TcNb10Bi4TeO36 in #2 by ML-r²SCAN -> heat of formation -2.39 eV per atom
BN in #194, Si_B by ML-r²SCAN (remark: further charges may be stable) -> ε(+/0) − Ev 2.73 eV
SnCo5Mn4 in #38 by ML-r²SCAN+rVV10 -> shear modulus μ 96 GPa
ZnCdSe (37.5% Zn)/InAlAs (75% In) grown on InAs0.0625P0.9375(001) by ML-HSE06 with spin–orbit coupling (remark: this method failed a lab check) -> valence band lineup (Zn0.375Cd0.625Se measured from In0.75Al0.25As) -0.74 eV
amorphous Ge31Zr31Si20In18 oxide by ML-r²SCAN with HSE06's shift (remark: a learned potential made the glass; this method failed a lab check) -> estimated Tauc bandgap Eg 4.78 eV
Nb3Ga/Si(001) Schottky contact, with interfacial Sn by ML-r²SCAN -> interface energy 0.56 J/m^2
NiTiCa2O6 in #12 by ML-r²SCAN -> estimated bandgap energy 0.91 eV
Zr0.77La0.15Ta0.08O1.965 glass by ML-r²SCAN+rVV10 (remark: a learned potential made the glass) -> Young's modulus (Y) 125 GPa